Surrogate-model predictions

Formula; Symmetry; System; Method; Remark; Result
α-quartz SiO2; -; fluorine atom at an interstitial site next to interstitial sodium; ML-estimated HSE06; -; binding energy (positive if they attract) (Fermi level at mid-gap) 1.41 eV
wurtzite GaN; -; Ta_Ga substitutional defect adjacent to an interstitial Ga atom; ML-HSE06; shallow levels aren't counted; transition level for +2/+1 relative to the VBM 2.12 eV
wurtzite BeO; -; complex of carbon on the oxygen site and indium on the beryllium site; surrogate HSE06; -; binding energy (positive if they attract) (C_O(-2) + In_Be(+1) → C_O–In_Be(-1)) 3.09 eV
ZrSiO4; I41/amd; Zr substituting for Si and the Hf-on-Zr substitution on neighbouring sites; ML-estimated HSE06; -; binding energy with pair and constituents neutral 0.1 eV
Cu2O; -; Mo_int in the +2 charge state, cuprite; ML-r2SCAN; -; activation energy for migration 0.84 eV
2H-MoS2; P63/mmc; Al on Mo's site next to Y on Mo's site; ML-predicted HSE06; -; energy lowering upon pairing, Al_Mo(-1) + Y_Mo(-1) → Al_Mo–Y_Mo(-2) 0.12 eV
In0.5Ga0.5As, with In and Ga in alternate (001) planes (the real alloy is mostly random); -; Ga_In-F_i complex; ML-HSE06; shallow levels aren't counted; +1/-1 charge-state transition energy above the VBM 0.18 eV
polar orthorhombic HfO2; -; Be_Hf-Sr_Hf pair; ML-estimated HSE06; shallow levels aren't counted; thermodynamic 0/-2 level above the valence band 1.4 eV
Al2O3; C2/m; C migration by the vacancy mechanism, θ-phase, on O's site, paired with a vacancy of O, charge +2; ML-r2SCAN; -; migration barrier 2.62 eV
rutile GeO2; -; interstitial Be next to interstitial Co; surrogate HSE06; shallow levels aren't counted; transition level above valence band (+3/+1) 3.37 eV
m-ZrO2; -; manganese replacing a zirconium atom paired with a Si_Zr substitution; ML-estimated HSE06; -; energy gain upon Mn_Zr(0) + Si_Zr(0) → Mn_Zr–Si_Zr(0) 0.32 eV
β-Si3N4; P63/m; Zn on the Si sublattice with the Ag_Si substitutional defect as its nearest neighbour; ML-HSE06; shallow levels aren't counted; transition level for 0/-1 relative to the VBM 0.85 eV
orthorhombic Si2N2O; -; nearest-neighbour configuration of substitutional P on the N site and the K interstitial; ML-HSE06; -; pair binding energy for a Fermi level at mid-gap 0.25 eV
SnO; P4/nmm; Sb migration by the interstitial mechanism, tetragonal, charge +3; ML-predicted HSE06; -; energy barrier for diffusion (excluding formation) 1.06 eV
rock-salt MgO; -; Mg vacancy beside Fe replacing a Mg atom; ML-predicted HSE06; -; energy gain upon Fe_Mg(+2) + v_Mg(0) → Fe_Mg–v_Mg(+2) 0.57 eV
cubic InP; F-43m; 1NN complex of the Li_In substitutional defect with the As_In substitutional defect; ML-HSE06; -; charge-neutral pair binding energy 2.27 eV